Estimates for ideal, clean interfaces

We ran ML-predicted r2SCAN+rVV10 on the cubic La(100)/MgCl2(0001) interface (remark: this method failed a lab check: work of separation) and found that its work of separation is 0.32 J/m². When the CuGaS2(103)/MgCl2(0001) interface is calculated with ML-predicted r2SCAN+rVV10, the work of separation is 0.16 J/m². We ran ML-predicted r2SCAN+rVV10 on the Ni3P(110)/Ba2Nb5O9(001) interface and found that its work of separation is 1.48 J/m². We ran ML-predicted r2SCAN+rVV10 on Pm-3m TiTc(110) on P-3m1 TiSe2(0001) and found that its work of separation is 2.12 J/m².